ML-r2SCAN+rVV10 with HSE06 band edges gives the monoclinic HfSe3 (001)/cubic SiGe (110) interface a valence band offset of HfSe3 with respect to SiGe of -0.33 eV.
ML-r2SCAN meta-GGA gives Mo3Fe on top of ZrO2 (remark: a learned potential made the glass; this method failed a lab check) a Φm,eff of 4.05 eV.
ML-r2SCAN meta-GGA gives amorphous aluminum boron oxynitride (B/(Al+B) = 0.46, N/(N+O) = 0.38) (remark: a learned potential made the glass) an εs of 7.31.
ML-HSE06 hybrid DFT gives Au2 Co1 La2 (#12) an estimated E_gap of 0.00 eV.
ML-r2SCAN+rVV10 with HSE06 band edges gives Immm LiC(011) on I-4 ZnGa2Se4(100) a valence band offset of LiC with respect to ZnGa2Se4 of 0.53 eV.
ML-r2SCAN meta-GGA predicts that BiInGa2S6 (C2/c) has a CBM effective mass of 0.53 m₀.
ML-r2SCAN+rVV10 with HSE06 band edges gives Cu3Au(111) on YF3(111) (β-YF3 structure) a barrier height ΦBn of 4.40 eV.
ML-r2SCAN+rVV10 with HSE06 band edges predicts that the hexagonal YSi2 (11-20)/monoclinic Bi2Se3O10 (110) interface (remark: this method failed a lab check) has a barrier height ΦBn of 1.04 eV.
ML-r2SCAN with HSE06 band edges gives an O vacancy in Ga1 O8 Se2 Tl1 (#12) (Δμ at the growth limit of lowest defect ΔHf) (remark: further charges may be stable) an E_form (EF at midgap) of 0.79 eV.
ML-r2SCAN with HSE06 band edges predicts that ScAu deposited on β-Ga2O3 (100) (remark: this method failed a lab check) has a barrier height ΦBn of 0.04 eV.
ML-r2SCAN+U and HSE06 gives Mn3 O8 Zn2 (#12) an εs of 14.7.
ML-HSE06 with spin–orbit coupling gives Sn0.15625Ge0.84375/Si on Si(001) (remark: this method failed a lab check) a valence band offset of Sn0.15625Ge0.84375 with respect to Si of 1.26 eV.